{"formula": "Mo₂GeSe₃", "sg": "P3m1, #156", "xc": "ML-DD-r2SCANH with spin-orbit coupling", "offset of the lowest direct gap above the band gap computed with DD-r²SCANH [eV]": 0.269}
{"formula": "MgSn(YO₃)₂", "sg": "R-3, #148", "xc": "ML-DD-r2SCANH with spin-orbit coupling", "offset of the lowest direct gap above the band gap computed with DD-r²SCANH [eV]": 0.067}
{"formula": "Mg2GaF7", "sg": "Pnma", "xc": "ML-DD-r2SCANH with spin-orbit coupling", "offset of the lowest direct gap above the band gap computed with DD-r²SCANH [eV]": 0.005}
{"formula": "Sm₂MgHfO₆", "sg": "R-3c, #167", "xc": "ML-DD-r2SCANH with spin-orbit coupling", "remark": "4f levels left out", "offset of the lowest direct gap above the band gap computed with DD-r²SCANH [eV]": 0.027}